Calculated results with some random noise added

Crystal & System & Theory & Migration barrier (in all three dimensions) [eV] \\
\hline
BN & Co atom at an interstitial site, q = +1, zinc-blende, unpaired electrons: 2 & approximate HSE06 & 1.6 \\